Learned estimates of DFT results for materials that may not exist:

Compound	Space group	Functional	Best-axis ρλ [×10⁻¹⁶ Ω m²]
Tl2AgMnBr6	C2/m	ML-r2SCAN+U+rVV10	76
Ni2RhS4	Imma	ML-DFT-r2SCAN	19.6
Ta5LaZn6	Cmmm	ML-DFT-r2SCAN	21.2
Ca2NiGe3	Fmmm	ML-DFT-r2SCAN	17.5
Th4VCuSiPd4	P3m1	ML-DFT-r2SCAN	23.8
UIr2Zn2	P4/nmm	ML-DFT-r2SCAN	16.9
Dy9Ga24Te20Rh23	Pc	ML-DFT-r2SCAN	26.7
ordered LaY2Sn1.5Ge0.5	P-4m2	ML-DFT-r2SCAN	33.7
CrTi4S8	C2/m	ML-DFT-r2SCAN	25.4
Zr5Mn4Pd	P4/mmm	ML-DFT-r2SCAN	11.3
Sr2Ag4ZnGa3	P-4m2	ML-DFT-r2SCAN	11.1
Ba2Na5La8Ag5	Cmme	ML-DFT-r2SCAN	30.7
La2Pt3Pd	Fmmm	ML-DFT-r2SCAN	31.6
In3GeS4	I-42m	ML-r2SCAN+rVV10	33.0
Ti2CuNiPd6Au2	Pmn21	ML-DFT-r2SCAN	16.5
PtCu8	P-3m1	ML-DFT-r2SCAN	9.4